Estimates, from a fitted model

# ML-estimated direct gap E_g^d [electron volts]; ML-estimated Debye temperature [K]
Sn0.96Ga0.04S | 1.3 224
AgH8P3Br2N | 3.6 200
K3EuSc3Cl14 | 3.9 209
Ga0.615Cu0.65Ge0.375Pt0.01S1.99 | 2.6 324
BiO0.5Se0.5I [Pnma, No. 62] | 1.5 132
Ge2Al2O5 | 4.1 450
La0.41Bi1.59S3 [C2/m, No. 12] | 1.3 214
EuCuMo3Se2S6 | 0.8 295
Al5H2Se4 | 3.1 259
Cu3GaS3 | 1.7 292
ZrNF (zirconium nitride fluoride) | 3.6 513
Cs2PdSi2 | 1.7 157
ScAgTe2 | 1.1 184
Si0.99Sn0.01 | 2.0 608
BaMg2AlP3 | 1.7 369
Mg0.73Ni0.27O | 4.7 812